# Values estimated by a neural network for real and hypothetical materials

Ni–Co–Si metallic glass (74 at.% Ni, 3 at.% Co and 23 at.% Si) was studied in ML-r2SCAN (remark: a learned potential made the glass), where its energy of formation equals -0.3 eV atom⁻¹.

amorphous Ni71Ta29 oxide was studied in ML-r2SCAN+rVV10 (remark: a learned potential made the glass), where its energy of formation equals -2.2 eV atom⁻¹.

amorphous As29Mg26P9Nb36 was studied in ML-r2SCAN+rVV10 (remark: a learned potential made the glass), where its energy of formation equals -0.5 eV atom⁻¹.

amorphous Ge31Se42S27 was studied in ML-r2SCAN+rVV10 (remark: a learned potential made the glass), where its energy of formation equals -0.2 eV atom⁻¹.

Within ML-r2SCAN+rVV10, a-Ge0.69Zn0.18In0.13Ox (remark: a learned potential made the glass) is found to have an energy of formation of -1.7 eV atom⁻¹.

Within ML-r2SCAN+rVV10, amorphous silicon-carbon (62 at.% Si and 38 at.% C, density 2.184 g/cm³) (remark: a learned potential made the glass) is found to have an energy of formation of 0.4 eV atom⁻¹.

Within ML-r2SCAN+rVV10, a-Sn0.73B0.23Li0.04Ox (remark: a learned potential made the glass) is found to have an energy of formation of -1.9 eV atom⁻¹.

amorphous Si85Ti9Sr6 oxide was studied in ML-r2SCAN+rVV10 (remark: a learned potential made the glass), where its energy of formation equals -3.0 eV atom⁻¹.

Within ML-r2SCAN+rVV10, a-Al–As–Te (27 at.% Al, 16 at.% As and 57 at.% Te) (remark: a learned potential made the glass) is found to have an energy of formation of -0.2 eV atom⁻¹.

Within ML-r2SCAN, Fe–P metallic glass (95 at.% Fe and 5 at.% P) (remark: a learned potential made the glass) is found to have an energy of formation of 0.1 eV atom⁻¹.

amorphous Ge31As17Se52 was studied in ML-r2SCAN+rVV10 (remark: a learned potential made the glass), where its energy of formation equals -0.1 eV atom⁻¹.

a-Hf-Al-O-N (cation ratio Hf:Al = 59:41, N/(N+O) = 0.5) was studied in ML-r2SCAN+rVV10 (remark: a learned potential made the glass), where its energy of formation equals -2.5 eV atom⁻¹.